Machine-learning estimates, not calculations

compound	space group	system	functional	result
SiC	-	N on Si moving with a neighbouring V_Si with charge -1, 4H	ML-predicted r2SCAN	migration barrier 6.18 eV
InGaAs2	P-4m2	interstitial B atom in charge state +3, ordered zinc-blende	estimated r2SCAN	migration barrier 1.11 eV
TiO2	P42/mnm	In in interstitial configuration in charge state +1, rutile	estimated r2SCAN	energy barrier for diffusion (excluding formation) 1.13 eV
MoS2	P63/mmc	Si on interstitial sites in the -2 charge state, bulk 2H	ML-estimated r2SCAN	long-range migration barrier 1.2 eV
CoSi2	Fm-3m	F migration by the vacancy mechanism, fluorite-type, on Si's site, paired with a vacancy of Si	surrogate r2SCAN	kinetic barrier to long-range diffusion 1.77 eV
LiTaO3	-	Sb atom at an interstitial site [+5], rhombohedral	ML-predicted HSE06	long-range migration barrier 3.5 eV
C	-	Ni_i in charge state +2, diamond-cubic	ML-HSE06	long-range migration barrier 1 eV
YOF	R-3m	Au migration by the interstitial mechanism, rhombohedral, charge +1	ML-r2SCAN	rate-limiting migration barrier 1.31 eV
CdTe	F-43m	C_i in the -1 charge state, zinc-blende	ML-r2SCAN	migration barrier 0.73 eV
WS2	-	Ta_int carrying total charge -1, bulk 2H	ML-estimated r2SCAN	migration energy 1.56 eV
LaAlO3	-	interstitial Si atoms, q = -2, rhombohedral	ML-HSE06	rate-limiting migration barrier 1.28 eV
orthorhombic NiSi	-	Ba_Si-V_Si pair	ML-estimated r2SCAN	rate-limiting migration barrier 1.99 eV
GaSb	-	-2 state of Mo on the Ga site paired with a Ga vacancy, zinc-blende	surrogate r2SCAN	migration barrier 1.88 eV
ZrO2	P42/nmc	C migration by the interstitial mechanism, tetragonal, charge +4	ML-r2SCAN	activation energy for migration 1.37 eV
rock-salt TiC	-	vacancy-assisted S on Ti sites (with V_Ti)	surrogate r2SCAN	diffusion barrier 5.24 eV
TiSi2	-	substitutional Zn on the Si sublattice diffusing with a Si vacancy, C54	surrogate r2SCAN	kinetic barrier to long-range diffusion 1.07 eV
HfSiO4	I41/amd	diffusing Nb interstitials with charge +5, zircon-type	ML-estimated HSE06	activation energy for migration 1.22 eV
ZnO	-	interstitial Si atoms in charge state +2, wurtzite	estimated r2SCAN	energy barrier for diffusion (excluding formation) 0.98 eV
Si	-	Nb_Si–V_Si pair [-1], diamond-cubic	surrogate r2SCAN	migration barrier 2.08 eV
rutile SnO2	-	diffusing Br interstitials [-1]	ML-r2SCAN	migration barrier 0.34 eV
BAs	F-43m	+2 state of interstitial Ca atoms, zinc-blende	surrogate r2SCAN	kinetic barrier to long-range diffusion 2.27 eV
GaAs	F-43m	Ge migration by the interstitial mechanism, zinc-blende, charge -2	ML-estimated r2SCAN	diffusion barrier 0.94 eV
ZnTe	F-43m	diffusing Co interstitials, q = 0, zinc-blende	ML-predicted r2SCAN	energy barrier for diffusion (excluding formation) 0.29 eV
GaP	F-43m	Au migration by the interstitial mechanism, zinc-blende, charge +1	surrogate r2SCAN	migration barrier 0.55 eV